Machine-learning estimates, not calculations

When substitutional Mg on the Zr sublattice next to a Si_Hf substitution in HfZrO4 [Pc] (an ordered alloy) is calculated with ML-predicted HSE06, the complex binding energy with E_F at the conduction band's bottom is -0.22 eV.

When the Pd_C-N_i pair in diamond is calculated with ML-HSE06, the binding energy (attraction positive) for Pd_C(-1) + N_i(0) → Pd_C–N_i(-1) is 3.02 eV.

We ran estimated HSE06 on one O atom in place of a host N atom paired with substitutional Lu on the B site at nearest-neighbour distance in h-BN [P63/mmc] and found that its Fermi-level-dependent binding energy at the conduction band's bottom is 3.21 eV.

When Zn substituting for Ge beside P at a Ge site in diamond-cubic Ge [Fd-3m] is calculated with surrogate HSE06, the binding energy of the -1 complex is 0.9 eV.

When one Mn atom in an interstitial position as a nearest neighbour of Cl at a site normally held by Si in diamond cubic Si is calculated with estimated HSE06, the binding energy (positive if they attract) (between neutral defects) is 1.85 eV.

When a complex of interstitial Be and an interstitial Cu atom at nearest-neighbour separation in monoclinic HfO2 is calculated with estimated HSE06, the binding energy for all-neutral constituents is 0.61 eV.

When Re on Ga's site next to S on O's site in β-Ga2O3 is calculated with ML-estimated HSE06, the binding energy (positive if they attract) (Re_Ga(+2) + S_O(0) → Re_Ga–S_O(+2)) is -0.17 eV.

When the 1NN complex of one P atom in place of a host O atom with the Ge_Y substitutional defect in cubic Y2O3 is calculated with ML-predicted HSE06, the binding energy associated with Ge_Y(+1) + P_O(+1) → Ge_Y–P_O(+2) is 1.79 eV.

When a complex of substitutional Si on the Ti site and the Mg-on-Ti substitution at nearest-neighbour separation in rutile TiO2 is calculated with ML-HSE06, the association energy for Mg_Ti(-2) + Si_Ti(0) → Mg_Ti–Si_Ti(-2) is 0.1 eV.

We ran ML-predicted HSE06 on the F_O substitutional defect immediately neighbouring Cu at an interstitial site in alpha-quartz SiO2 and found that its charge-conserving binding energy for F_O(+1) + Cu_i(+2) → F_O–Cu_i(+3) is -1.83 eV.

When the nearest-neighbour pair of one In atom in place of a host Zr atom and one B atom in place of a host Zr atom in m-ZrO2 is calculated with surrogate HSE06, the binding energy (positive if they attract) (B_Zr(+2) + In_Zr(0) → B_Zr–In_Zr(+2)) is 1.07 eV.

We ran ML-predicted HSE06 on the Cl_S-Si_S pair in bulk 2H-MoS2 and found that its binding energy (positive if they attract) (Cl_S(+1) + Si_S(-1) → Cl_S–Si_S(0)) is 0.58 eV.